Estimated by a model fitted to DFT

Task: estimate the estimated r2SCAN result for Sn_Si with a neighbouring V_Si, q = -2 in SiC (3C).
Answer: migration barrier 3.7 eV

Task: estimate the ML-predicted HSE06 hybrid DFT result for vanadium in an interstitial position adjacent to a Be dopant on an Al site in α-alumina.
Answer: binding energy (energy released on pairing) for Be$_\text{Al}^{1-}$ + vanadium$_\text{i}^{1-}$ ⇌ (Be$_\text{Al}$-vanadium$_\text{i}$)$^{2-}$ 0.29 eV

Task: estimate the ML-predicted HSE06 result for the W_Hf-Y_Hf complex in o-HfO2 (Pca21).
Answer: binding energy (attraction positive) for W_Hf(-1) + Y_Hf(-1) → W_Hf–Y_Hf(-2) -0.06 eV

Task: estimate the ML-HSE06 result for the S_N-Li_i complex in h-BN (P63/mmc).
Answer: binding energy of the +1 complex 0.5 eV

Task: estimate the ML-estimated HSE06 result for one Be atom in place of a host Zn atom in the first coordination shell of the O interstitial in ZnTe (F-43m) (remark: shallow levels aren't counted).
Answer: transition level below conduction band (+1/0) 2.24 eV

Q: What does surrogate HSE06 give for Pt replacing a Si atom beside Ge in place of one Si atom in diamond cubic Si (Fd-3m) (remark: shallow levels aren't counted)?
A: The ε(+2/+1) referenced to the valence band edge is 0.01 eV.

Q: What does ML-HSE06 give for the Nb_Ti-Sr_Ti pair in rutile TiO2?
A: The neutral binding energy is 2.45 eV.

Task: estimate the ML-HSE06 result for an Al_Si substitution next to zinc at a silicon site in Si2N2O (Cmc21).
Answer: complex binding energy for total charge +1 0.59 eV

Task: estimate the ML-predicted HSE06 result for the S interstitial with charge +2 in AlN (wurtzite).
Answer: long-range migration barrier 1.74 eV

Q: What does ML-estimated HSE06 give for the O_C-Li_i pair in C (Fd-3m)?
A: The binding energy in the neutral charge state is 4.55 eV.

Q: What does surrogate HSE06 give for Pd_int(+1) in SiGe (ordered zinc-blende)?
A: The migration barrier is 0.34 eV.

Q: What does ML-HSE06 give for a nearest-neighbor pair of a Cu_i interstitial and La in place of one Ge atom in alpha-quartz GeO2 (P3121) (remark: shallow levels aren't counted)?
A: The E(+1/0) − E_VBM is 2.14 eV.

Task: estimate the ML-estimated HSE06 result for the 1NN complex of interstitial Mn with a single Cu atom replacing Ga in beta-Ga2O3.
Answer: fixed-charge binding energy (q = 0) 2.32 eV

Q: What does ML-estimated r2SCAN give for vacancy-mediated H_Co (V_Co partner) in Co (P63/mmc) (hcp)?
A: The migration barrier is 0.63 eV.

Q: What does estimated HSE06 give for a complex of Ba at an In site and a vacancy on the Ga site in InGaZnO4 (P2/m) (an ordered alloy)?
A: The equilibrium binding energy at the conduction band's bottom is -0.57 eV.

Q: What does ML-estimated r2SCAN meta-GGA give for vanadium diffusing interstitially in yttrium sesquioxide (Ia-3) (bixbyite, charge state 0)?
A: The migration barrier is 1.77 eV.

Q: What does surrogate r2SCAN give for interstitial Pd diffusion in Y3Al5O12 (Ia-3d) (garnet, charge +1)?
A: The rate-limiting migration barrier is 0.54 eV.

Q: What does ML-predicted HSE06 give for Cd on Si's site next to interstitial H in α-quartz SiO2 (P3221) (remark: shallow levels aren't counted)?
A: The position of the -1/-3 level above the VBM is 7.42 eV.

Q: What does ML-predicted HSE06 give for C at an O site paired with Hf replacing a La atom in hexagonal La2O3 (remark: shallow levels aren't counted)?
A: The ε(-1/-3) above the valence band maximum is 5.19 eV.

Task: estimate the ML-predicted HSE06 result for F on As's site next to interstitial H in zinc-blende AlAs (F-43m).
Answer: complex binding energy with E_F at the conduction band's bottom 0.77 eV

Q: What does ML-estimated HSE06 give for silicon replacing a gallium atom paired with tantalum replacing a gallium atom in zinc-blende GaAs?
A: The binding energy (positive if they attract) (Si_Ga(+1) + Ta_Ga(+1) → Si_Ga–Ta_Ga(+2)) is -0.24 eV.

Task: estimate the ML-HSE06 result for a complex of aluminum replacing a cerium atom and a cobalt atom at an interstitial site in ceria (CeO2) (remark: shallow levels aren't counted).
Answer: ε(+3/+2) above the valence band maximum 0.76 eV

Task: estimate the ML-predicted HSE06 result for Cu at a Sn site beside a C_O substitution in romarchite (SnO).
Answer: reaction energy gain for C_O(+4) + Cu_Sn(+1) → C_O–Cu_Sn(+5) 2.07 eV

Task: estimate the ML-HSE06 result for one Fe atom in place of a host Zn atom immediately neighbouring the Ga-on-Zn substitution in B4 ZnO.
Answer: equilibrium binding energy at the valence band's top -0.54 eV